Machine-learning estimates for real and hypothetical materials (not simulated directly)

Li4Ac4Cd2SiSn2S16 (I-4) by ML-DFT-HSE06 => estimated Eg 3.36 eV
SrIn2Cl6 (R3) by ML-DFT-HSE06 => estimated Eg 3.47 eV
Ba4Te2SeS (P2/m) by ML-DFT-HSE06 => estimated Eg 2.33 eV
Zr6RhIn (R-3) by ML-DFT-HSE06 => estimated Eg 0.00 eV
YbAgIrGe2 (I-4m2) by ML-DFT-HSE06 => estimated Eg 0.00 eV
BiNiPtO6 (P42nm) by ML-DFT-HSE06 => estimated Eg 0.66 eV
Sr2ZnCoO2Se2 (P3m1) by ML-DFT-HSE06 => estimated Eg 3.25 eV
LaGa3O6 (Cmc21) by ML-DFT-HSE06 => estimated Eg 4.62 eV
Sr3(BO3)(SbO4) (P63mc) by ML-DFT-HSE06 => estimated Eg 4.15 eV
Hf2Nb2InGaSe2 (P1) by ML-DFT-HSE06 => estimated Eg 0.00 eV
Nd2GeO5 (P21/c) by ML-DFT-HSE06 (remark: 4f levels left out) => estimated Eg 5.61 eV
Rb4AuHBr2 (P4/mbm) by ML-DFT-HSE06 => estimated Eg 3.14 eV
Dy8H18Br4Nb2 (P-1) by ML-DFT-HSE06 (remark: 4f levels left out) => estimated Eg 0.47 eV
MnV3F6 (P6322) by ML-DFT-HSE06 => estimated Eg 2.71 eV
HfErAgNi2Pd2As4 (Pm) by ML-DFT-HSE06 (remark: 4f levels left out) => estimated Eg 0.00 eV
Sr2Cd3SeS4 (I-4m2) by an ML model of an optimally tuned hybrid with spin-orbit coupling => estimated Eg 2.78 eV
CuPdBrCl3 (Pbam) by ML-DFT-HSE06 => estimated Eg 2.20 eV
Ba4Sr12Sb8Te3Se (Fd-3m) by ML-DFT-HSE06 => estimated Eg 1.51 eV
NaAg3Ge4C3S12 (P1) by ML-DFT-HSE06 => estimated Eg 2.71 eV
ScInPo2 (R-3m) by ML-DFT-HSE06 => estimated Eg 0.00 eV
Tl2OSe2 (P63/m) by ML-HSE06+D3 => estimated Eg 0.83 eV
LiAu(TeO3)2 (P-1) by ML-DFT-HSE06 => estimated Eg 3.07 eV
K9Rb6Pu6Zr4Ag5Se30 (P-1) by ML-DFT-HSE06 => estimated Eg 0.96 eV
C12H17NO4S (P21) by ML-DFT-HSE06 => estimated Eg 5.29 eV